Estimates, from a fitted model

# ML-estimated volume per atom [Å³/atom]; ML-estimated room-temperature thermal conductivity [W/(m K)]; ML-estimated bulk modulus [GPa]
Ba₂CsI₅ 45 0.56 15.0
Al₂Mn₃Se₆O₁₈ 13.5 1.80 51
Bi₂TbO₄F [P4/mmm, tetragonal] 15.2 1.63 90
InB0.963Bi0.037 15.6 29.0 93
SrGeCdSe₄ 28 0.80 35.2
HfSiHg₂As₄ 23 1.25 74
CuBaCS₃F₂ 18.7 1.20 36.7
Er₃K₃P₄Se₁₆ 28 0.97 22.6